| Compound | Symmetry | Theory | Remark | Result |
|---|---|---|---|---|
| tetragonal Ge₂Nd₂OsRu (001) | P-4m2 | ML-RPBE | - | DFT-RPBE CO adsorption energy -0.87 eV |
| crystalline Nb3Ru on amorphous HfSiO4 | - | ML-r²SCAN | a learned potential made the glass | unrelaxed W_sep 2.16 J m-2 |
| orthorhombic Ca₂Li₃₀O₂₀Sr₃ | Pnma | ML-r²SCAN | - | average LTC at room temperature excluding isotope scattering, from r2SCAN Boltzmann transport calculations 2.79 W/mK |
| junction between AlSb₀.₆₂₅As₀.₃₇₅ and Al₀.₃₇₅In₀.₆₂₅As, coherently strained to (001)-oriented InP | - | ML-HSE06 + SOC | this method failed a lab check | barrier height for electrons going from the first layer to the second layer -0.57 eV |